Estimates from a network trained on simulations for known or invented materials

| Crystal | Space group | Functional | Predicted VBM–CBM gap [eV] |
|---|---|---|---|
| tetragonal Mg6SnGeTe8 | I-42m | ML-HSE06 hybrid DFT | 0.84 |